Estimates, from a fitted model

# ML-estimated low-frequency dielectric constant; ML-estimated thermal conductivity [W/(cm K)]
AlAuSe2: 10 0.011
Lu1.7Sc0.3V2O7: 76 0.019
SbSnGdO6: 13 0.074
Gd0.97Ca0.03CrO3: 22 0.040
Ca2HoTaO6: 25 0.024
NaPSe2: 12 0.015
AlSbPbI8: 11 0.0031
Na3GaAs2: 14 0.017
Cr2K3SbO6: 11 0.021
KAgWSe4: 10 0.0078
O4PRu: 8 0.09
Cu2AlO4: 13 0.067
CaYb2Si3O10 (P21/m): 10 0.038
WRh3CuAlO10: 14 0.038
Ba1.92Sr0.08PdO3: 16 0.020
Nb2HfCdO8: 25 0.020